Surrogate-model predictions

## α-quartz SiO2, Fe_i-O_i pair
ML-HSE06 results
remark: shallow levels aren't counted
+2/+1 thermodynamic level below the CBM: 7.21 eV

## monoclinic HfO2 (P21/c), La on the Hf sublattice and one As atom in place of a host O atom side by side
surrogate HSE06 results
remark: shallow levels aren't counted
transition level below conduction band (0/-1): 2.88 eV